Estimates, from a fitted model

Columns: ML-estimated Debye temperature [kelvin]; ML-estimated incompressibility [GPa]; ML-estimated shear modulus [gigapascals]; ML-estimated linear thermal expansion coefficient [10⁻⁶/K]; ML-estimated volume per atom V₀ [Å³]
Ti5Ga1.54Ge1.46 435 130 71 11 16.34
NbNi2B2C2 581 250 116 7.9 8.99
WRh2 423 300 157 7.1 14.20
In1.9Nb0.1O3.104 421 170 63 9 12.72
EuAs3Os4 259 160 70 9 17.18
Sc6In2S5 378 90 48.5 13 19.45
La4ZrTe8 207 54 27.9 16 31.4
Ne0.7Ir0.3 160 31 17.9 22 14.95
HfCr3 406 160 81 9 14.21
Yb4Cd2As6Se17 187 39 17.8 12 25.3
RhV13 405 180 52 9 13.70
NiAl2S4 346 52 29.8 12 18.37
Bi1.87Pb0.13Pd 154 70 20.4 16 24.7
Sr2Rh2Si2OF2 338 100 51 15 16.24
BaLaAgTe2Se 186 40 21.5 15 31.4
Nb0.2Mo0.8 423 240 111 5.8 15.94
NaFe2P2 384 63 44.6 20 14.90
Cs6Si2S7 148 17 7.2 28 34.0
Sr3ZnSnO6 400 120 57 12 13.97
FeMn1.58V0.02Co0.3O4 506 160 57 9 10.62
SCdBi2 124 40 13.2 16 28.2
HoPdAl2 345 100 55 13 18.49
Sr2Si8Co7 481 140 84 11 14.44
BiRhS 296 120 61 10 19.28